# Machine-learning estimates for possibly hypothetical materials

ML-HSE06 run on LaSbTe3 [P21/m] finished: high-frequency relative permittivity = 14.9
ML-HSE06, on the structure from r2SCAN run on CdBeS2 [No. 33] finished: high-frequency dielectric constant (HSE06) = 5.12
ML-HSE06 run on Zr3Ni3Bi4 [No. 220] finished: high-frequency relative permittivity = 30.3
ML-HSE06 run on Cs2KSnBr6 [No. 87] finished: high-frequency relative permittivity = 3.40
ML-r2SCANh run on Ca15In4B6N20 [Immm] finished: high-frequency relative permittivity = 4.57
ML-r²SCAN run on Sr2GeO3 [P3] finished: clamped-ion permittivity ε∞ computed with the r2SCAN functional = 3.78
ML-r2SCAN+U and HSE06 run on Zr3Te3Pd4Se8S8 [No. 15] finished: high-frequency relative permittivity = 9.5
ML-r²SCAN run on Sn3Hg7Te7Rh2S24 [No. 2] finished: high-frequency relative permittivity = 9.4
ML-r²SCAN run on Pt2GaSe5F [Pmm2] finished: clamped-ion permittivity ε∞ computed with the r2SCAN functional = 11.5
ML-HSE06 run on MgZr2O5 [No. 63] finished: high-frequency relative permittivity = 3.48
ML-HSE06 run on Y3InSe6 [No. 36] finished: high-frequency relative permittivity = 6.79
ML-HSE06 run on Al2Si4CN6 [No. 14] finished: high-frequency relative permittivity = 4.27
ML-HSE06, on the structure from r2SCAN run on NaAuHfO3 [No. 8] finished: high-frequency relative permittivity = 4.31
ML-HSE06 run on AgMg2InS4 [No. 121] finished: high-frequency relative permittivity = 4.63
ML-HSE06 run on LaYZn4Mo2O12 [No. 4] finished: high-frequency relative permittivity = 4.76
ML-r2SCANh run on BeZnSi2As4 [No. 82] finished: high-frequency relative permittivity = 9.8
ML-HSE06 run on Ca2CoSi2O7 [No. 70] finished: high-frequency relative permittivity = 2.90
ML-r2SCAN+U and HSE06 run on Rb2FeF5 [No. 12] finished: high-frequency relative permittivity = 2.16
ML-HSE06, on the structure from r2SCAN+rVV10 run on platinum diselenide (PtSe2) [No. 31] finished: high-frequency dielectric constant (HSE06) = 14.8
ML-HSE06 run on La2TaNbBr2O7 [No. 99] finished: high-frequency relative permittivity = 4.15
ML-HSE06, on the structure from r2SCAN+U run on Bi2FeNb3O12 [No. 7] finished: high-frequency relative permittivity = 5.59
ML-HSE06 run on USeO4 [No. 5] finished: high-frequency relative permittivity = 4.09
ML-HSE06 run on NaSr2CrF8 [No. 14] finished: high-frequency relative permittivity = 2.15
ML-r²SCAN run on cadmium pyrophosphate (Cd2P2O7) [No. 131] finished: high-frequency relative permittivity = 3.02